A fitted model's guesses (not calculations).

We ran ML-r2SCAN on CaRhIr [Imma, #74] and found that its 400–700 nm absorption cross section per volume of a sphere in water in the small-particle limit is 15.1 μm²/μm³.
We ran ML-r2SCAN on Y₂Os₃Si [P6₃/mmc, #194] and found that its 400–700 nm absorption cross section per volume of a sphere in water in the small-particle limit is 13.3 μm²/μm³.
We ran ML-r2SCAN on ScRh₂Ga₂ [P4/nmm, #129] and found that its 400–700 nm absorption cross section per volume of a sphere in water in the small-particle limit is 16.4 μm²/μm³.
When Y₃MgNi₂AgIn₂ [Amm2, #38] is calculated with ML-r2SCAN, the 400–700 nm absorption cross section per volume of a sphere in water in the small-particle limit is 17.2 μm²/μm³.
We ran ML-r2SCAN on HfPdRhAl [F4̄3m, #216] and found that its 400–700 nm absorption cross section per volume of a sphere in water in the small-particle limit is 16.0 μm²/μm³.
When HfRuIrV [F4̄3m, #216] is calculated with ML-r2SCAN, the 400–700 nm absorption cross section per volume of a sphere in water in the small-particle limit is 9.1 μm²/μm³.
When V3NiIr2 [Cmmm] is calculated with ML-r2SCAN, the 400–700 nm absorption cross section per volume of a sphere in water in the small-particle limit is 8.02 μm²/μm³.
When SrZrPt₂Cu₂ [P3̄m1, #164] is calculated with ML-r2SCAN, the 400–700 nm absorption cross section per volume of a sphere in water in the small-particle limit is 15.4 μm²/μm³.
We ran ML-r2SCAN on BaMg₂PdZr [P4/mmm, #123] and found that its 400–700 nm absorption cross section per volume of a sphere in water in the small-particle limit is 21.1 μm²/μm³.
When LaRh4Zn8 [P-1] is calculated with ML-r2SCAN, the 400–700 nm absorption cross section per volume of a sphere in water in the small-particle limit is 18.2 μm²/μm³.
When MnNb3Se8 [P-6m2] is calculated with ML-r2SCAN+rVV10, the 400–700 nm absorption cross section per volume of a sphere in water in the small-particle limit is 7.93 μm²/μm³.
When Pd₂Ru₅Mg [Pbam, #55] is calculated with ML-r2SCAN, the 400–700 nm absorption cross section per volume of a sphere in water in the small-particle limit is 7.75 μm²/μm³.
When NbNiRuPt [Pmmm, #47] is calculated with ML-r2SCAN, the 400–700 nm absorption cross section per volume of a sphere in water in the small-particle limit is 6.88 μm²/μm³.
When ordered TaFeRhIn₀.₅Al₀.₅ [P4̄m2, #115] is calculated with ML-r2SCAN, the 400–700 nm absorption cross section per volume of a sphere in water in the small-particle limit is 10.4 μm²/μm³.
We ran ML-r2SCAN on Sc₁₂Ti₂Al₃V₄C₃N₁₂ [Pmm2, #25] and found that its 400–700 nm absorption cross section per volume of a sphere in water in the small-particle limit is 17.1 μm²/μm³.
When MgTiS₂ [R3̄m, #166] is calculated with ML-r2SCAN, the 400–700 nm absorption cross section per volume of a sphere in water in the small-particle limit is 16.8 μm²/μm³.
When HfIrZn₁₁ [C2/m, #12] is calculated with ML-r2SCAN, the 400–700 nm absorption cross section per volume of a sphere in water in the small-particle limit is 13.8 μm²/μm³.
We ran ML-r2SCAN on Sr₂AuGa₉ [R3̄m, #166] and found that its 400–700 nm absorption cross section per volume of a sphere in water in the small-particle limit is 10.7 μm²/μm³.
We ran ML-r2SCAN on MnNb₆AlCu₂Te₄ [Cmcm, #63] and found that its 400–700 nm absorption cross section per volume of a sphere in water in the small-particle limit is 12.4 μm²/μm³.
When ZnCd₃AsOsS₅ [Cmcm, #63] is calculated with ML-r2SCAN+rVV10, the 400–700 nm absorption cross section per volume of a sphere in water in the small-particle limit is 7.02 μm²/μm³.
When Sr₂GaBiN [P2₁/m, #11] is calculated with ML-r2SCAN+rVV10, the 400–700 nm absorption cross section per volume of a sphere in water in the small-particle limit is 11.6 μm²/μm³.
When SrLaAs [I4₁md, #109] is calculated with ML-r2SCAN, the 400–700 nm absorption cross section per volume of a sphere in water in the small-particle limit is 13.9 μm²/μm³.
We ran ML-r2SCAN on Mn₂TaP [Fm3̄m, #225] and found that its 400–700 nm absorption cross section per volume of a sphere in water in the small-particle limit is 6.04 μm²/μm³.
When Pd₃SnB [Cmcm, #63] is calculated with ML-r2SCAN, the 400–700 nm absorption cross section per volume of a sphere in water in the small-particle limit is 19.5 μm²/μm³.